{"compound": "a-Ga4Ge5Si4S87", "method": "ML-r2SCAN+D3", "remark": "a learned potential made the glass", "estimated gap without tail states [eV]": 2.27}